# Values estimated by a neural network for possibly hypothetical materials (not simulated directly)

We ran ML-DFT (r2SCAN) on Rh3Ca2As (space group R-3m) and found that its estimated band gap is 0.00 eV.

When Mo3Ni5Hf2Nd4O22 (space group Im-3m) is calculated with ML-r2SCAN+U (remark: 4f levels left out), the estimated band gap is 1.01 eV.

We ran ML-DFT (r2SCAN) on Al4TiHf (space group R-3m) and found that its estimated band gap is 0.00 eV.

When Ba3VAgSn2Te6S2 (space group P2/m) is calculated with ML-DFT (r2SCAN), the estimated band gap is 0.00 eV.